Surrogate-model predictions

## Pm-3m KMgH3(110) on Pnma CaSnO3(100)
ML-estimated r2SCAN+rVV10 results
work of separation W_sep: 2.34 J m-2

## Pmmn CuTe(001)/I-42m Cu2CdSnTe4(001)
ML-estimated r2SCAN+rVV10 results
remark: this method failed a lab check: work of separation
work of separation W_sep: 0.27 J m-2

## Pm-3m TmAu(110)/I4/mmm HfH2(101)
ML-estimated r2SCAN+rVV10 results
work of separation W_sep: 2.04 J m-2

## P4/mmm Ba2Nb5O9(001)/P4/nmm PrOCl(001)
ML-estimated r2SCAN+rVV10 results
remark: this method failed a lab check: work of separation
work of separation W_sep: 0.76 J m-2